Surrogate-model predictions for real and hypothetical materials (not simulated directly).

[ML-DD-RSH-CAM] ZnSiN2 [Pna21], Si on N's site (remark: further charges may be stable): transition level above valence band (0/-1) = 3.24 eV
[an ML model of the study of a defect (r2SCAN, against HSE06's band edges)] Cu2HgSnS4 [I-42m, #121], boron in an interstitial position (B(i)) (remark: further charges may be stable): defect's formation energy in mid-gap, under the growth that favours it = 2.49 eV
[ML-DFT-r2SCAN] Cd2MnIrO6 [P21/c, #14]: energy of formation = -1.36 eV/atom
[ML-r2SCAN+rVV10] BaC2 [P42/mnm, #136]: estimated band gap = 2.21 eV